Machine-learning estimates, not calculations

monoclinic HfO2 (P21/c), As on O's site next to Si on Hf's site | ML-estimated HSE06 (remark: shallow levels aren't counted) | (-1/-3) transition level below the conduction band 0.22 eV